Estimates from a network trained on simulations for known or invented materials (not calculations):

PbEr2Se4 [Pnma] by ML-r2SCAN+rVV10 shifted to the HSE06 gap → direct absorption at 589 nm 0.0 per μm